Within ML-r²SCAN+rVV10 with HSE06 band edges, Y(0001) on NaF(110) (rock salt structure) is found to have an electron barrier of 1.4 eV. Within ML-r²SCAN+rVV10 with HSE06 band edges, the Re(0001)/rock salt-type KCl(110) interface is found to have an electron barrier of 2.5 eV. Within ML-r²SCAN+rVV10 with HSE06 band edges, the Ta(110)/rock salt-type SrO(110) interface is found to have an electron barrier of 0.5 eV. the Y(0001)/C(111) (diamond type) interface was studied in ML-r²SCAN+rVV10 with HSE06 band edges, where its electron barrier equals 3.9 eV. Within ML-r²SCAN+rVV10 with HSE06 band edges, the Cu(001)/thortveitite-type Y2Si2O7(110) interface is found to have an electron barrier of 2.4 eV. Pd(111) on ScPO4(100) (zircon structure) was studied in ML-r²SCAN+rVV10 with HSE06 band edges, where its electron barrier equals 2.7 eV. the Sn(100)/fluorite-type PbF2(111) interface was studied in ML-r²SCAN+rVV10 with HSE06 band edges, where its electron barrier equals 2.1 eV. the Ru(0001)/wurtzite-type BeO(10−10) interface was studied in ML-r²SCAN+rVV10 with HSE06 band edges, where its electron barrier equals 5.5 eV. Within ML-r²SCAN+rVV10 with HSE06 band edges, the Zn(0001)/wurtzite-type AlN(10−10) interface is found to have an electron barrier of 2.7 eV. Within ML-r²SCAN+rVV10 with HSE06 band edges, Fe(110) on LaScO3(100) (orthorhombic perovskite structure) is found to have an electron barrier of 1.9 eV. NiAl(110) on Ta2O5(100) (B-type pentoxide structure) was studied in ML-r²SCAN+rVV10 with HSE06 band edges, where its electron barrier equals 0.6 eV. Within ML-r²SCAN+rVV10 with HSE06 band edges, the Ce(001)/fluorite-type PbF2(111) interface is found to have an electron barrier of 1.6 eV.